Approximate values from a learned model for materials that may not exist

Calculations on the Zn0.4375Mg0.5625Se0.3125Te0.6875–In0.625Ga0.375As0.625P0.375 heterointerface, strained to InAs (110) with ML-HSE06 + spin-orbit coupling (remark: this method failed a lab check) yield a hole barrier from the first layer into the second of -0.64 eV.